Estimated by a model fitted to DFT

rhombohedral LaAlO3, Fe hopping between interstitial positions, neutral charge state
functional: estimated DFT-r2SCAN
migration barrier: 1.28 eV

InGaZnO4 [P2/m], N substitutional on O complexed with a Nb substitutional on In (N_O–Nb_In), ordered mixed crystal
functional: surrogate DFT-HSE06
remark: shallow levels aren't counted
ε(+6/+2) − Ev: 0.6 eV

monoclinic HfO2, Ba substitutional on Hf complexed with a P substitutional on O (Ba_Hf–P_O)
functional: ML-DFT-HSE06
E_bind (Ba_Hf′′ + P_O′ ⇌ (Ba_Hf–P_O)′′′, energy cost of separating the pair): -0.21 eV

GaN, Ge substitutional on Ga complexed with a Li interstitial defect (Ge_Ga–Li_i)
functional: ML-estimated DFT-HSE06
E_bind (neutral defects, energy cost of separating the pair): -0.47 eV

GaSb, Ga-vacancy-assisted migration of Ga-site C, neutral charge state
functional: ML-estimated DFT-r2SCAN
migration barrier: 2.28 eV

zincblende BAs, B-vacancy-assisted migration of B-site Cu, 1- charge state
functional: ML-DFT-HSE06
migration barrier: 3.45 eV

beta-Ga2O3 [C2/m], vacancy of O next to interstitial Ga
functional: ML-estimated DFT-HSE06
E_bind (EF = Ev + Eg/2, energy cost of separating the pair): -0.23 eV

tetragonal SnO, Cr hopping between interstitial positions, 2+ charge state
functional: ML-predicted DFT-HSE06
migration barrier: 0.72 eV

ordered Hf0.5Zr0.5O2 [Pc], Zn substitutional on Zr complexed with a Na interstitial defect (Zn_Zr–Na_i), ordered mixed crystal
functional: ML-DFT-HSE06
E_bind (Zn_Zr′′ + Na_i• ⇌ (Zn_Zr–Na_i)′, energy cost of separating the pair): 1.09 eV

bixbyite Y2O3, Sr substitutional on Y complexed with a Zr substitutional on Y (Sr_Y–Zr_Y)
functional: surrogate DFT-HSE06
E_bind (neutral defects, energy cost of separating the pair): 4.97 eV

rhombohedral YOF, Y-vacancy-assisted migration of Y-site P, 1- charge state
functional: ML-DFT-r2SCAN
migration barrier: 3.18 eV

C [Fd-3m], Ga on C's site next to interstitial Li
functional: ML-estimated DFT-HSE06
E_bind (neutral defects, energy cost of separating the pair): 5.6 eV

monoclinic ZrO2 [P21/c], As substitutional on O complexed with a Ge substitutional on Zr (As_O–Ge_Zr)
functional: ML-DFT-HSE06
remark: shallow levels aren't counted
Ec − ε(+3/+1): 2.8 eV

2H-MoS2 [P63/mmc], Nb substitutional on Mo complexed with a P substitutional on Mo (Nb_Mo–P_Mo)
functional: surrogate DFT-HSE06
E_bind (Nb_Mo′ + P_Mo× ⇌ (Nb_Mo–P_Mo)′, energy cost of separating the pair): 0.03 eV

fluorite-type CaF2, Sn hopping between interstitial positions, 4+ charge state
functional: ML-estimated DFT-r2SCAN
migration barrier: 2.64 eV

In2O3 [Ia-3], N migration by the interstitial mechanism, bixbyite, charge +1
functional: ML-estimated DFT-HSE06
migration barrier: 1.94 eV